Machine-learning estimates, not calculations

hafnon, HfSiO4, nearest-neighbour pair of one In atom in place of a host Si atom and Ga substituting for Hf | estimated HSE06 | association energy for Ga_Hf(0) + In_Si(0) → Ga_Hf–In_Si(0) 1.1 eV